Estimates from a network trained on simulations for known or invented materials:

ML-r2SCAN run on Sb-doped Ru at 600 K finished: Gibbs energy of GB segregation = -0.78 eV
ML-r2SCAN run on B-doped Ni at 800 K finished: Gibbs energy of GB segregation = -1.59 eV
ML-r2SCAN run on Ca-doped Pt at 700 K finished: Gibbs energy of GB segregation = -0.78 eV
ML-r2SCAN run on Rh-doped Ti at 750 K finished: Gibbs energy of GB segregation = -0.51 eV
ML-r2SCAN run on C-doped Ru at 500 K finished: Gibbs energy of GB segregation = -1.09 eV
ML-r2SCAN run on Hf-doped Cu at 450 K finished: Gibbs energy of GB segregation = -0.87 eV
ML-r2SCAN run on Be-doped Cu at 550 K finished: Gibbs energy of GB segregation = -0.40 eV
ML-r2SCAN run on Ge-doped Cu at 550 K finished: Gibbs energy of GB segregation = -0.39 eV
ML-r2SCAN run on F-doped Ni at 650 K finished: Gibbs energy of GB segregation = -1.45 eV
ML-r2SCAN run on Pt-doped Ti at 800 K finished: Gibbs energy of GB segregation = -0.42 eV
ML-r2SCAN run on As-doped Cu at 750 K finished: Gibbs energy of GB segregation = -0.59 eV
ML-r2SCAN run on Cu-doped Ti at 500 K finished: Gibbs energy of GB segregation = -0.40 eV
ML-r2SCAN run on Cr-doped Ni at 550 K finished: Gibbs energy of GB segregation = -0.18 eV
ML-r2SCAN run on Pb in Ti at 900 K finished: Gibbs energy of GB segregation = -0.34 eV
ML-r2SCAN run on S-doped Ti at 900 K finished: Gibbs energy of GB segregation = -0.47 eV
ML-r2SCAN run on Bi-doped Mo at 650 K finished: Gibbs energy of GB segregation = -1.63 eV
ML-r2SCAN run on Te-doped Al at 900 K finished: Gibbs energy of GB segregation = -1.07 eV
ML-r2SCAN run on Re-doped Ti at 550 K finished: Gibbs energy of GB segregation = -0.44 eV
ML-r2SCAN run on H-doped Al at 450 K finished: Gibbs energy of GB segregation = -0.21 eV
ML-r2SCAN run on Hg in Al at 800 K finished: Gibbs energy of GB segregation = -0.42 eV
ML-r2SCAN run on Y in an hcp Co matrix (T = 400 K) finished: Gibbs energy of GB segregation = -1.38 eV
ML-r2SCAN run on Zr-doped Al at 750 K finished: Gibbs energy of GB segregation = -0.43 eV
ML-r2SCAN run on N-doped W at 800 K finished: Gibbs energy of GB segregation = -2.78 eV
ML-r2SCAN run on N-doped Au at 500 K finished: Gibbs energy of GB segregation = -0.35 eV
ML-r2SCAN run on Ga-doped Co at 550 K finished: Gibbs energy of GB segregation = -0.20 eV
ML-r2SCAN run on Tl in an hcp Co matrix (T = 550 K) finished: Gibbs energy of GB segregation = -0.83 eV
ML-r2SCAN run on Cd-doped Al at 750 K finished: Gibbs energy of GB segregation = -0.37 eV
ML-r2SCAN run on K in Mo at 800 K finished: Gibbs energy of GB segregation = -2.25 eV
ML-r2SCAN run on Re-doped Al at 700 K finished: Gibbs energy of GB segregation = -0.29 eV
ML-r2SCAN run on In in Mo at 550 K finished: Gibbs energy of GB segregation = -0.94 eV
ML-r2SCAN run on Ti-doped Mo at 600 K finished: Gibbs energy of GB segregation = -0.10 eV
ML-r2SCAN run on Ti in Ni at 650 K finished: Gibbs energy of GB segregation = -0.39 eV